Formula	Symmetry	Theory	Universal elastic anisotropy (A<sub>U</sub>)
Sc4WRu5	P4/mmm	ML-r2SCAN meta-GGA	0.3
Ga<sub>5</sub>Rh<sub>3</sub>Tc<sub>2</sub>	C2/c	ML-r2SCAN meta-GGA	0.27
Rh<sub>2</sub>SrSi	P6<sub>3</sub>/mmc	ML-r2SCAN meta-GGA	0.3
C<sub>4</sub>Ag<sub>2</sub>O	Fd-3m	ML-r2SCAN meta-GGA	2.2
MnTi(AsO4)2	I-4m2	ML-r²SCAN+U	0.8
Sn<sub>2</sub>Hf<sub>5</sub>C<sub>3</sub>	C2/c	ML-r2SCAN meta-GGA	0.04
ZnPdPr	P-62m	ML-r2SCAN meta-GGA	0.23
Y3PdZn2In3	P-62m	ML-r2SCAN meta-GGA	0.9